Surrogate-model predictions

{"formula": "Pd (001)–NbC (110) interface", "xc": "ML-predicted r2SCAN+rVV10", "remark": "this method has passed no lab check, and failed one on pairs that react", "W_sep [J/m^2]": 4.11}
{"formula": "Pnma NiSi(001) on Pmc21 ScAlN2(110) [wurtzite (10-10)]", "xc": "ML-predicted r2SCAN+rVV10", "remark": "this method failed a lab check: work of separation", "W_sep [J/m^2]": 3.15}
{"formula": "ScSb (100) [Fm-3m] on top of CsPbBr3 (010) [Pnma]", "xc": "ML-predicted r2SCAN+rVV10", "remark": "this method failed a lab check: work of separation", "W_sep [J/m^2]": 0.66}
{"formula": "Pm-3m TiTc(100) on F-43m AgI(111)B", "xc": "ML-predicted r2SCAN+rVV10", "remark": "this method failed a lab check: work of separation", "W_sep [J/m^2]": 1.78}
{"formula": "ScPd3 (111) [Pm-3m] on top of Tb (0001) [P6_3/mmc]", "xc": "ML-predicted r2SCAN+rVV10", "W_sep [J/m^2]": 3.28}
{"formula": "La2BiO2 (103) [I4/mmm] on top of RbLuSe2 (10-14) [R-3m]", "xc": "ML-predicted r2SCAN+rVV10", "remark": "this method failed a lab check: work of separation", "W_sep [J/m^2]": 1.11}
{"formula": "SrPd5 (11-21) [P6/mmm] on top of Cu3Ge (100) [Pmmn]", "xc": "ML-predicted r2SCAN+rVV10", "W_sep [J/m^2]": 2.94}
{"formula": "Ba2Nb5O9 (001) [P4/mmm] on top of LiF (100) [Fm-3m]", "xc": "ML-predicted r2SCAN+rVV10", "remark": "this method failed a lab check: work of separation", "W_sep [J/m^2]": 1}
{"formula": "VH2 (111) [Fm-3m] on top of Ti3InN (111) [Pm-3m]", "xc": "ML-predicted r2SCAN+rVV10", "W_sep [J/m^2]": 3.41}
{"formula": "P42/mnm MoO2(100) on Pm-3m LuMg(110)", "xc": "ML-predicted r2SCAN+rVV10", "W_sep [J/m^2]": 3.12}
{"formula": "Pm-3m NdHg(100) on Cmcm ScGe2(001)", "xc": "ML-predicted r2SCAN+rVV10", "W_sep [J/m^2]": 2.26}
{"formula": "RhSi (111) [P2_13] on top of In (110) [I4/mmm]", "xc": "ML-predicted r2SCAN+rVV10", "W_sep [J/m^2]": 2.55}
{"formula": "ScPtSb (110) [F-43m] on top of ZnGeP2 (110) [I-42d]", "xc": "ML-predicted r2SCAN+rVV10", "W_sep [J/m^2]": 1.53}
{"formula": "DyH2 (111) [Fm-3m] on top of Pd (111) [Fm-3m]", "xc": "ML-predicted r2SCAN+rVV10", "W_sep [J/m^2]": 3.36}
{"formula": "P63/mcm Hf5Ge3(10-10) on F-43m CdTe(110)", "xc": "ML-predicted r2SCAN+rVV10", "remark": "this method failed a lab check: work of separation", "W_sep [J/m^2]": 1.84}
{"formula": "Sr (001)–Ta-terminated tungsten carbide-type TaN (10−11) interface", "xc": "ML-predicted r2SCAN+rVV10", "remark": "this method has passed no lab check, and failed one on pairs that react", "W_sep [J/m^2]": 1.83}
{"formula": "MoC (10-10) [P-6m2] on top of CuInO2 (01-12) [R-3m]", "xc": "ML-predicted r2SCAN+rVV10", "remark": "this method failed a lab check: work of separation", "W_sep [J/m^2]": 1.89}
{"formula": "Pd3Te2 (110) [Cmcm] on top of Sm2O2S (0001) [P-3m1]", "xc": "ML-predicted r2SCAN+rVV10", "remark": "this method failed a lab check: work of separation", "W_sep [J/m^2]": 0.72}
{"formula": "P42/mnm MgH2(100) on Fm-3m Rb2Te(110)", "xc": "ML-predicted r2SCAN+rVV10", "W_sep [J/m^2]": 0.39}
{"formula": "TiO2 (100) [P4_2/mnm] on top of LiF (100) [Fm-3m]", "xc": "ML-predicted r2SCAN+rVV10", "W_sep [J/m^2]": 0.25}
{"formula": "C (111) [Fd-3m] on top of BaAu2O4 (110) [I4_1/a]", "xc": "ML-predicted r2SCAN+rVV10", "W_sep [J/m^2]": 2.12}
{"formula": "CuInO2 (11-20) [R-3m] on top of Li2PdO2 (001) [Immm]", "xc": "ML-predicted r2SCAN+rVV10", "W_sep [J/m^2]": 0.99}
{"formula": "MgAg (100) [Pm-3m] on top of Pd3S (110) [Cmcm]", "xc": "ML-predicted r2SCAN+rVV10", "W_sep [J/m^2]": 3.16}
{"formula": "Ce(001) on NbSi2(0001) (C40 structure)", "xc": "ML-predicted r2SCAN+rVV10", "remark": "this method has passed no lab check, and failed one on pairs that react", "W_sep [J/m^2]": 2.96}
{"formula": "W (110) [Im-3m] on top of YbSi2 (10-11) [P6/mmm]", "xc": "ML-predicted r2SCAN+rVV10", "W_sep [J/m^2]": 3.51}
{"formula": "NbRu (110) [P4/mmm] on top of Co2B (101) [I4/mcm]", "xc": "ML-predicted r2SCAN+rVV10", "W_sep [J/m^2]": 4.89}
{"formula": "R-3m HgIn(11-20) on R-3m TlSbTe2(0001)", "xc": "ML-predicted r2SCAN+rVV10", "remark": "this method failed a lab check: work of separation", "W_sep [J/m^2]": 0.57}
{"formula": "BaAg5 (0001) [P6/mmm] on top of Na2Te (111) [Fm-3m]", "xc": "ML-predicted r2SCAN+rVV10", "remark": "this method failed a lab check: work of separation", "W_sep [J/m^2]": 0.49}
{"formula": "FeAl6 (001) [Cmcm] on top of InTe (111) [Fm-3m]", "xc": "ML-predicted r2SCAN+rVV10", "W_sep [J/m^2]": 1.31}
{"formula": "HfRu (100) [Pm-3m] on top of ErMg (100) [Pm-3m]", "xc": "ML-predicted r2SCAN+rVV10", "W_sep [J/m^2]": 3.76}
{"formula": "TaB (010) [Cmcm] on top of CrB (010) [Cmcm]", "xc": "ML-predicted r2SCAN+rVV10", "W_sep [J/m^2]": 5.94}
{"formula": "Pm-3m ScPd3(100) on P-62m TaN(10-10)", "xc": "ML-predicted r2SCAN+rVV10", "W_sep [J/m^2]": 3.7}